ML-r2SCAN+rVV10 predicts that GeSeO₅ [Pbcm] has an elastic constant (C13) of 56 GPa.
ML-r²SCAN predicts that Ti₄IrBi₂ [I4/mcm] has a volume of 20.4 Å³ per atom.